Crystal & Functional & Remark & Formation energy per atom [eV/atom] \\
\hline
amorphous Sn$_{33}$Zr$_{21}$Se$_{46}$ (at.%) & ML-r2SCAN+rVV10 & a learned potential made the glass & -0.60 \\
amorphous Hf62Sb38 oxide & ML-r2SCAN+rVV10 & a learned potential made the glass & -2.84 \\
amorphous ZnO-SnO$_2$-In$_2$O$_3$ (molar ratio 44.1:42.9:13) & ML-r2SCAN+rVV10 & a learned potential made the glass & -1.70 \\
amorphous Ge30Sr27Nb22Pb21 oxide & ML-r2SCAN+rVV10 & a learned potential made the glass & -2.42 \\
amorphous SnO$_2$–TiO$_2$ (69 mol% SnO$_2$, 31 mol% TiO$_2$) & ML-r2SCAN+rVV10 & a learned potential made the glass & -2.23 \\
amorphous SiO$_2$–P$_2$O$_5$–Al$_2$O$_3$ (83.7 mol% SiO$_2$, 12.2 mol% P$_2$O$_5$, 4.1 mol% Al$_2$O$_3$) & ML-r2SCAN+rVV10 & a learned potential made the glass & -2.82 \\
amorphous In$_{16}$Ge$_{22}$Si$_{25}$Te$_{37}$ (at.%) & ML-r2SCAN+rVV10 & a learned potential made the glass & 0.00 \\
amorphous Sn$_3$As$_{57}$Te$_{40}$ (at.%) & ML-r2SCAN+rVV10 & a learned potential made the glass & 0.12 \\
amorphous Ta$_{40}$As$_8$Te$_{40}$Se$_{12}$ (at.%) & ML-r2SCAN+rVV10 & a learned potential made the glass & -0.32 \\
amorphous Fe72Co14Zr9Si5 & ML-r²SCAN & a learned potential made the glass & 0.02 \\
amorphous In71Ga27Sn2 oxide & ML-r2SCAN+rVV10 & a learned potential made the glass & -1.83 \\
amorphous Hf17Sb66Se17 & ML-r2SCAN+rVV10 & a learned potential made the glass & -0.26 \\
amorphous ZnO–In$_2$O$_3$–Al$_2$O$_3$–Ga$_2$O$_3$ (59.2 mol% ZnO, 16.9 mol% In$_2$O$_3$, 13.4 mol% Al$_2$O$_3$, 10.6 mol% Ga$_2$O$_3$) & ML-r2SCAN+rVV10 & a learned potential made the glass & -2.02 \\
amorphous Ge$_{52}$Si$_6$P$_{31}$Te$_{11}$ (at.%) & ML-r2SCAN+rVV10 & a learned potential made the glass & 0.10 \\
amorphous Ta$_{59}$C$_{31}$O$_{10}$ (at.%, density 2.358 g/cm³) & ML-r2SCAN+rVV10 & a learned potential made the glass & -0.49 \\
amorphous Nb$_2$O$_5$–HfO$_2$ (53.8 mol% Nb$_2$O$_5$, 46.2 mol% HfO$_2$) & ML-r2SCAN+rVV10 & a learned potential made the glass & -3.09 \\
amorphous Bi$_3$As$_{27}$Se$_{70}$ (at.%) & ML-r2SCAN+rVV10 & a learned potential made the glass & -0.01 \\
amorphous SiO$_2$–B$_2$O$_3$–P$_2$O$_5$–Al$_2$O$_3$ (57.1 mol% SiO$_2$, 19.3 mol% B$_2$O$_3$, 12.1 mol% P$_2$O$_5$, 11.4 mol% Al$_2$O$_3$) & ML-r2SCAN+rVV10 & a learned potential made the glass & -2.77 \\
Ca$_{81}$Mg$_{16}$Ge$_3$ glass (at.%) & ML-r²SCAN & a learned potential made the glass & 0.02 \\
amorphous In$_9$Sb$_{31}$S$_{60}$ (at.%) & ML-r2SCAN+rVV10 & a learned potential made the glass & -0.28 \\
Fe$_{86}$Co$_8$Zr$_6$ glass (at.%) & ML-r²SCAN & a learned potential made the glass & 0.08 \\
amorphous Ge94Co6 oxide & ML-r2SCAN+rVV10 & a learned potential made the glass & -1.72 \\
Mg$_{61}$Co$_{19}$La$_{10}$W$_{10}$ glass (at.%) & ML-r²SCAN & a learned potential made the glass & 0.18 \\
amorphous Y67Nb22Ba11 oxide & ML-r2SCAN+rVV10 & a learned potential made the glass & -3.58 \\